Machine-learning estimates, not calculations

Crystal & Symmetry & Case & Theory & Remark & Result \\
\hline
m-hafnium oxide & - & Al_Hf-Se_O complex & ML-predicted HSE06 hybrid DFT & - & pair binding energy (positive = bound) for Al_Hf (q = -1) + Se_O (q = +4) → (Al_Hf–Se_O) (q = +3) 3.54 eV \\
zinc-blende GaAs & F-43m & Se on As's site next to Si on Ga's site & surrogate HSE06 hybrid DFT & - & pair binding energy (positive = bound) for Se_As (q = +1) + Si_Ga (q = +1) + 2 e⁻ → (Se_As–Si_Ga) (q = 0) -0.1 eV \\
C & Fd-3m & Si on C's site next to Ti on C's site & ML-estimated HSE06 hybrid DFT & shallow levels aren't counted & (0/-) thermodynamic transition level above the valence band edge 4.36 eV \\
IGZO & P2/m & Mg_Ga-Sn_Zn complex, an ordered alloy & ML-estimated HSE06 hybrid DFT & - & pair binding energy (positive = bound) for p-type limit, E_F = E_v 0.3 eV \\
zinc oxide & - & Coᵢ-Liᵢ complex & ML-HSE06 hybrid DFT & - & pair binding energy (positive = bound) for Coᵢ (q = +2) + Liᵢ (q = +1) → (Coᵢ–Liᵢ) (q = +3) -0.86 eV \\
beta-gallium oxide & - & Na_Ga-Se_O complex & estimated HSE06 hybrid DFT & - & pair binding energy (positive = bound) for Na_Ga (q = 0) + Se_O (q = +2) → (Na_Ga–Se_O) (q = +2) 3.42 eV \\
4H-silicon carbide & - & Ru_C-V_Si complex & ML-predicted HSE06 hybrid DFT & shallow levels aren't counted & (+/0) thermodynamic transition level above the valence band edge 1.33 eV \\
silicon & - & Sn_Si-Mnᵢ complex & estimated HSE06 hybrid DFT & - & pair binding energy (positive = bound) for Sn_Si (q = 0) + Mnᵢ (q = +2) → (Sn_Si–Mnᵢ) (q = +2) 0.1 eV \\
wurtzite beryllium oxide & P6₃mc & In_Be-Si_Be complex & estimated HSE06 hybrid DFT & - & pair binding energy (positive = bound) for In_Be (q = +1) + Si_Be (q = 0) → (In_Be–Si_Be) (q = +1) 0.78 eV \\
HZO & Pc & Nᵢ-Naᵢ complex, an ordered alloy & estimated HSE06 hybrid DFT & - & pair binding energy (positive = bound) for neutral pair from neutral constituents 3.22 eV \\
α-Al2O3 & R-3c & C on Al's site next to K on Al's site & ML-predicted HSE06 hybrid DFT & - & pair binding energy (positive = bound) for C_Al (q = +1) + K_Al (q = -2) → (C_Al–K_Al) (q = -1) 2.17 eV \\
gallium nitride & - & Br_N-Fe_Ga complex & estimated HSE06 hybrid DFT & - & pair binding energy (positive = bound) for neutral pair from neutral constituents 1.56 eV \\
SrTiO3 & I4/mcm & Lu migration by the interstitial mechanism, tetragonal, charge +3 & surrogate r2SCAN meta-GGA & - & migration barrier 1.94 eV \\
silicon nitride & P6₃/m & V_N-mediated Se_N diffusion, β-phase, q=-2 & estimated r2SCAN meta-GGA & - & migration barrier 4.99 eV \\
tungsten diselenide & P6₃/mmc & interstitial Br (Brᵢ) diffusion, bulk 2H, q=-1 & ML-estimated HSE06 hybrid DFT & - & migration barrier 1.28 eV \\
quartz (silica) & P3₂21 & V_O-Feᵢ complex & ML-predicted HSE06 hybrid DFT & shallow levels aren't counted & (0/-) thermodynamic transition level above the valence band edge 7.12 eV \\